ML-r²SCAN+rVV10 predicts that GeSe monolayer supported on Rh(111) has a work of separation without relaxation of 2.42 J m⁻².
ML-r²SCAN+rVV10 with HSE06 band edges gives Bi<sub>2</sub>Se<sub>3</sub> monolayer supported on NiSi<sub>2</sub>(110) (remark: this method failed a lab check) an n-type Schottky barrier of -0.69 eV.
ML-r²SCAN predicts that Co with I in solid solution (700 K) has a Gibbs free energy of grain boundary segregation of -1.26 eV.
ML-r²SCAN+rVV10 with HSE06 band edges predicts that BiOCl monolayer supported on NbN(100) (remark: this method failed a lab check) has an n-type Schottky barrier of -0.64 eV.
ML-r²SCAN+rVV10 predicts that the (211) ordered Sn<sub>0.25</sub>Ge<sub>0.75</sub>Se surface [No. 31] (from the bulk band edges) has an ionization potential of 4.84 eV.
ML-HSE06 with spin–orbit coupling gives the GaSb/In<sub>0.75</sub>Al<sub>0.25</sub>As<sub>0.5</sub>P<sub>0.5</sub> heterojunction on a (001) InAs substrate (remark: this method failed a lab check) a valence band offset E<sub>v</sub>(first layer) − E<sub>v</sub>(second layer) of 0.77 eV.
ML-r²SCAN with HSE06 band edges gives Ti<sub>2</sub>Ga<sub>3</sub> on a c-BN(001) substrate (remark: this method failed a lab check) an n-type Schottky barrier of 3.05 eV.
ML-HSE predicts that IrPtK<sub>4</sub>O<sub>6</sub> [No. 5] has an estimated energy band gap of 1.65 eV.
ML-HSE06 with spin–orbit coupling predicts that the In<sub>0.4375</sub>Ga<sub>0.5625</sub>As/InP heterojunction on a (001) GaAs substrate (remark: this method failed a lab check) has a valence band offset E<sub>v</sub>(first layer) − E<sub>v</sub>(second layer) of 0.45 eV.
ML-HSE predicts that V<sub>Ba</sub> in Ba<sub>4</sub>Ge<sub>3</sub>O<sub>7</sub> [No. 62] (remark: further charges may be stable) has a (0/-) CTL above the VBM of 0.36 eV.
ML-r²SCAN gives neutral V<sub>O</sub> in Mg<sub>3</sub>H<sub>4</sub>O [No. 63] (O-rich conditions) a formation energy E<sub>f</sub> of 5.94 eV.
ML-r²SCAN gives GdSi on AlN(0001) a specific interfacial energy of 1.73 J m⁻².
an ML model of the study of adsorption in HSE06+D4 (starting from r²SCAN's structures) gives the (001) Nb<sub>5</sub>TiO<sub>6</sub> surface [No. 12] a ΔE<sub>ads</sub> of O (HSE06-D4) of -1.53 eV.
ML-GGA-PBEsol predicts that Ta<sub>12</sub>LiO<sub>12</sub> [No. 38] has an E<sub>form</sub> of -2.06 eV per atom.
ML-HSE06+D3 gives Cd<sub>4</sub>ZnAl<sub>2</sub>MgTe<sub>9</sub> [No. 97] an estimated energy band gap of 1.90 eV.
ML-r²SCAN gives LaMn2Sb2 [I4/mmm] an E<sub>form</sub> of -0.65 eV per atom.
ML-r²SCAN+rVV10 with HSE06 band edges predicts that the interface between Rh(001) and Sn-terminated SrSnO<sub>3</sub>(010) has an n-type Schottky barrier of 1.30 eV.
ML-r²SCAN predicts that HfSiO<sub>4</sub> covered by Sb<sub>3</sub>Ti, with 7 interfacial O atoms per nm² (remark: a learned potential made the glass) has an ideal work of separation with unrelaxed surfaces of 1.78 J m⁻².
ML-r²SCAN gives SnRbS<sub>3</sub> [No. 2] a high-frequency dielectric constant ε<sub>∞</sub> (r2SCAN) of 4.61.
ML-r²SCAN predicts that Fe<sub>3</sub>Zn<sub>9</sub>O<sub>4</sub> [No. 156] has a bulk modulus B<sub>0</sub> of 108 GPa.
an ML model of the study of adsorption in HSE06+D4 (starting from r²SCAN's structures) gives the (211) Ni<sub>16</sub>Fe<sub>6</sub>Si<sub>7</sub> G-phase surface a ΔE<sub>ads</sub> of O (HSE06-D4) of -0.93 eV.
ML-r²SCAN+rVV10 gives Al13AsP10Po3 [P3] an E<sub>form</sub> of -0.59 eV per atom.
ML-r²SCAN+rVV10 gives SrGd2Se4 [I-42d] an estimated energy band gap of 2.11 eV.
ML-r²SCAN gives Sr3Ca6Mg [P21/m] a plasma frequency ω<sub>p</sub> of 1.94 eV.
ML-r²SCAN with HSE06 band edges predicts that Ca on Tm's site in RbTmO2 [R-3m] (in the growth that favours it most) (remark: further charges may be stable) has a formation energy with the Fermi level at midgap of -0.58 eV.
ML-HSE06 with spin–orbit coupling predicts that the InP/In<sub>0.3125</sub>Al<sub>0.6875</sub>As<sub>0.9375</sub>Sb<sub>0.0625</sub> heterojunction on a (001) In<sub>0.28</sub>Al<sub>0.72</sub>As substrate (remark: this method failed a lab check) has a conduction band offset E<sub>c</sub>(second layer) − E<sub>c</sub>(first layer) of 0.51 eV.
ML-r²SCAN gives Pt<sub>4</sub>Ag<sub>5</sub>Cu<sub>30</sub>In<sub>3</sub>Sr<sub>3</sub> [No. 1] an E<sub>form</sub> of -0.10 eV per atom.
an ML model of a dielectric-dependent hybrid with spin–orbit coupling predicts that the Ba<sub>0.5</sub>Sr<sub>0.5</sub>ZrO<sub>3</sub>/Ba<sub>0.5</sub>Sr<sub>0.5</sub>HfO<sub>3</sub> heterojunction on a (001) Ba<sub>0.5</sub>Pb<sub>0.5</sub>SnO<sub>3</sub> substrate (remark: this method failed a lab check) has a valence band offset E<sub>v</sub>(first layer) − E<sub>v</sub>(second layer) of 0.01 eV.
ML-r²SCAN gives amorphous Sn76B14Hf10 oxide (remark: a learned potential made the glass) a static relative permittivity of 14.0.
ML-r²SCAN gives K4NpHgPbF16 [P2/m] a valence-band hole effective mass of 32.4 m_e.
ML-r²SCAN gives V<sub>5</sub>CaTl<sub>4</sub>O<sub>15</sub>Cl [No. 75] a modulus of rigidity of 18.3 GPa.
ML-r²SCAN with HSE06 band edges predicts that W<sub>As</sub> in AuAsO<sub>4</sub> [No. 15] (remark: further charges may be stable) has a (0/-) CTL above the VBM of 3.33 eV.